Estimates for ideal, clean interfaces

Calculations on Im-3m K(100) on Fd-3m LaRh2(100) with ML-r²SCAN+rVV10 yield a work of separation of 1.1 J/m². With ML-r²SCAN+rVV10, we obtain for P63/mmc ZrNi3(10-10) on R-3m As(0001) a work of separation of 2.1 J/m². With ML-r²SCAN+rVV10, we obtain for a hexagonal MoP(0001)/hexagonal NdGa₂(10-11) stack a work of separation of 3.5 J/m². With ML-r²SCAN+rVV10, we obtain for Fm-3m HgF2(111) on Fd-3m Ge(111) a work of separation of 1.9 J/m². With ML-r²SCAN+rVV10, we obtain for a tetragonal Ti₅Si₄(001)/cubic K₂PtCl₆(100) stack (remark: this method failed a lab check: work of separation) a work of separation of 1.8 J/m². Calculations on a body-centered cubic Nb(110)/tetragonal Ir₃Si(101) stack with ML-r²SCAN+rVV10 yield a work of separation of 5.7 J/m². Calculations on Fm-3m Pd(100) on Cmcm TaB(010) with ML-r²SCAN+rVV10 yield a work of separation of 5.4 J/m². With ML-r²SCAN+rVV10, we obtain for C2/m AlNbO4(001) on Ima2 Sr2In2O5(100) a work of separation of 1.5 J/m². Calculations on a B1 NdTe(100)/wurtzite-stannite Cu₂MgSiS₄(010) stack with ML-r²SCAN+rVV10 (remark: this method failed a lab check: work of separation) yield a work of separation of 0.6 J/m². Calculations on a Chevrel-phase Mo₃Te₄(11-20)/cubic spinel ZnAl₂S₄(110) stack with ML-r²SCAN+rVV10 (remark: this method failed a lab check: work of separation) yield a work of separation of 0.4 J/m². Calculations on a tetragonal Ni₃P(110)/rhombohedral NaScO₂(10-14) stack with ML-r²SCAN+rVV10 (remark: this method failed a lab check: work of separation) yield a work of separation of 0.8 J/m². With ML-r²SCAN+rVV10, we obtain for a cubic Co₂MnSi(110)/rhombohedral NaLuS₂(10-14) stack (remark: this method failed a lab check: work of separation) a work of separation of 1 J/m².